Estimated by a model fitted to DFT

{"compound": "rhombohedral aluminum fluoride (0001)/cubic sodium sulfide (111)", "method": "ML-estimated r2SCAN+rVV10", "interfacial work of separation [J m⁻²]": 0.48}
{"compound": "Cmmm Ta5B6(010) on Pa-3 PdSb2(100)", "method": "ML-estimated r2SCAN+rVV10", "interfacial work of separation [J m⁻²]": 2.55}
{"compound": "orthorhombic BaAg2 (011)/cubic barium magnesium tungstate (111)", "method": "ML-estimated r2SCAN+rVV10", "remark": "this method failed a lab check: work of separation", "interfacial work of separation [J m⁻²]": 1.41}
{"compound": "hexagonal Pd2Ge (10-10)/cubic HoTl (110)", "method": "ML-estimated r2SCAN+rVV10", "interfacial work of separation [J m⁻²]": 2.81}